## Br2ClH14PS10 [#2]
ML-r²SCAN+rVV10 results
mh*: 7.9 mₑ

## SiSeF8 [P3]
ML-r²SCAN+rVV10 results
mh*: 10.9 mₑ

## Zn3Rh2TiO8 [C2]
ML-r2SCAN meta-GGA results
mh*: 3.3 mₑ

## CsLuMnSe3 [#63]
ML-r²SCAN+rVV10 results
mh*: 2.38 mₑ

## V2O5 [P42/mbc]
ML-r²SCAN+rVV10 results
mh*: 2.88 mₑ

## C10H9CdNO8 [P-1]
ML-r²SCAN+rVV10 results
mh*: 9.4 mₑ

## Cs2NiO8Pa2Sr [#15]
ML-r2SCAN meta-GGA results
mh*: 4.0 mₑ

## AlMgS7Y3 [#173], carriers: holes
ML-HSE06 with spin-orbit coupling where it matters, averaged at 300 K, over all directions results
HSE06 mean hole effective mass mh*: 1.08 mₑ

## Mg10Mn2S13Sb4 [#121]
ML-r2SCAN meta-GGA results
mh*: 2.18 mₑ

## AlN3Sr3 [#64]
ML-r²SCAN+rVV10 results
mh*: 2.04 mₑ

## Ba2Se6Tl3U [#12]
ML-r²SCAN+rVV10 results
mh*: 1.22 mₑ

## Br2O6Sr [#9]
ML-r2SCAN meta-GGA results
mh*: 8.9 mₑ